Rough figures, taken from calculations and perturbed at random

Formula, Space group, Case, Theory, Remark, Result
zircon-type ZrSiO4, -, F_O-Y_Zr pair, approximate HSE06, -, reaction energy gain for F_O(+1) + Y_Zr(-1) → F_O–Y_Zr(0) 0.21 eV
bixbyite In2O3, -, vacant O site directly beside the Zn-on-In substitution, approximate HSE06, -, binding energy at E_F = mid-gap 1.5 eV
α-quartz SiO2, P3221, Hf on the Si sublattice next to substitutional Sn on the Si site, approximate HSE06, the host may rearrange around Hf_Si–Sn_Si(-1), binding energy (positive if they attract) (Hf_Si(0) + Sn_Si(-1) → Hf_Si–Sn_Si(-1)) -0.09 eV
rhombohedral LaAlO3, -, Ca on La's site next to a vacancy of Al, approximate HSE06, -, "energy lowering upon pairing, Ca_La(-1) + v_Al(-3) → Ca_La–v_Al(-4) -0.53 eV"
diamond cubic Si, Fd-3m, B on Si's site next to Zn on Si's site, approximate HSE06, -, binding energy (positive if they attract) (between neutral defects) 0.4 eV
zinc-blende GaSb, -, Te_Sb-Zn_Ga complex, approximate HSE06, -, binding energy with the Fermi level at mid-gap 0.5 eV
α-Al2O3, -, F_O-Ga_Al pair, approximate HSE06, -, fixed-charge binding energy for F_O(+1) + Ga_Al(0) → F_O–Ga_Al(+1) 0.22 eV
cubic Y2O3, Ia-3, Al_Y-N_O pair, approximate HSE06, -, binding energy of the complex formed via Al_Y(0) + N_O(-1) → Al_Y–N_O(-1) -0.25 eV
wurtzite AlN, -, S replacing a N atom beside substitutional Ge on the Al sublattice, approximate HSE06, -, neutral-state association energy 1.86 eV
β-Ga2O3, -, single Ca atom replacing Ga and Ge occupying one Ga site on neighbouring sites, approximate HSE06, -, binding energy at E_F = the host's own trapped hole's level 0.14 eV
zinc-blende CdTe, -, nearest-neighbour pair of P substituting for Te and Ag substituting for Cd, approximate HSE06, the host may rearrange around Ag_Cd–P_Te(0); the host may rearrange around P_Te(+1), pair binding energy at total charge 0 0.74 eV
wurtzite GaN, -, first-neighbour pair formed by the Sn-on-Ga substitution and the Al_Ga substitutional defect, approximate HSE06, -, complex binding energy for total charge +1 0.18 eV